Surrogate-model predictions

CoGa3(001) [P4_2/mnm] on TiAl3(001) [I4/mmm] | ML-r2SCAN+rVV10 | work of separation (WoS) 3.59 J/m²
Fd-3m MgRh2O4(100) on Fm-3m SrO(100) | ML-r2SCAN+rVV10 | work of separation (WoS) 1.57 J/m²
CuAu(101)/Nb2O5(111) stack | ML-r2SCAN+rVV10 (remark: this method failed a lab check: a work of adhesion's change between two substrates) | interfacial cleavage energy 0.7 J/m²
Fd-3m HfMo2(110) on Pm-3m MgAg(110) | ML-r2SCAN+rVV10 | work of separation (WoS) 2.94 J/m²
W(100) [Im-3m] on LaS(100) [Fm-3m] | ML-r2SCAN+rVV10 | work of separation (WoS) 2.07 J/m²
Ir(111) [Fm-3m] on TmIn3(110) [Pm-3m] | ML-r2SCAN+rVV10 | work of separation (WoS) 3.43 J/m²
TiAl(101)/YB6(111) stack | ML-r2SCAN+rVV10 (remark: this method has passed no lab check, and failed one on pairs that react) | interfacial cleavage energy 3.08 J/m²
Cu(111) [Fm-3m] on TiRe(110) [Pm-3m] | ML-r2SCAN+rVV10 | work of separation (WoS) 4.25 J/m²
CoSi2(110) [Fm-3m] on Pt(100) [Fm-3m] | ML-r2SCAN+rVV10 | work of separation (WoS) 4.86 J/m²
Ce(001) on HfN(001) (rock salt structure) | ML-r2SCAN+rVV10 (remark: this method has passed no lab check, and failed one on pairs that react) | interfacial cleavage energy 2.4 J/m²
Ti4O5(100) [I4/m] on ScTe(10-10) [P6_3/mmc] | ML-r2SCAN+rVV10 | work of separation (WoS) 1.1 J/m²
TiAl(101) on AlPO4(10−12) (berlinite structure) | ML-r2SCAN+rVV10 (remark: this method failed a lab check: a work of adhesion's change between two substrates) | interfacial cleavage energy 1.16 J/m²
Imm2 Cu2SnTe3(121) on R-3m RbSmS2(11-20) | ML-r2SCAN+rVV10 (remark: this method failed a lab check: work of separation) | work of separation (WoS) 0.63 J/m²
TiAl(001) [P4/mmm] on RuO2(110) [P4_2/mnm] | ML-r2SCAN+rVV10 | work of separation (WoS) 6.64 J/m²
NiTe2(0001) [P-3m1] on TeO2(110) [P4_12_12] | ML-r2SCAN+rVV10 (remark: this method failed a lab check: work of separation) | work of separation (WoS) 0.23 J/m²
AuSn4(010) [Ccce] on Ca3SnO(100) [Pm-3m] | ML-r2SCAN+rVV10 (remark: this method failed a lab check: work of separation) | work of separation (WoS) 1.03 J/m²